Surrogate-model predictions for possibly hypothetical materials (not simulated directly)

compound; space group; functional; modulus of rigidity [GPa]
cubic In5AgS8; -; ML-r²SCAN+rVV10; 20.6
CuCsN2; Cmcm; ML-DFT-r2SCAN; 12.1
ZnBeO2; P42/mmc; ML-DFT-r2SCAN; 75
Zn5La4P; P1; ML-DFT-r2SCAN; 22.4
LiMg(NH3)2(BH4)3; P63/m; ML-DFT-r2SCAN; 8.1
InCs3N2; P21/c; ML-r²SCAN+rVV10; 8.7
RbBi(CO3)2; P21; ML-DFT-r2SCAN; 15.0
Sn9Te2Cl16; Pnnm; ML-r²SCAN+rVV10; 8.1
InV4C2S; P-6m2; ML-DFT-r2SCAN; 113
V4ZnMgO10; Amm2; ML-r²SCAN+U; 37.1
BeAl2O7B2; R32; ML-DFT-r2SCAN; 40.4
CdNaOF; P4/mmm; ML-DFT-r2SCAN; 45.0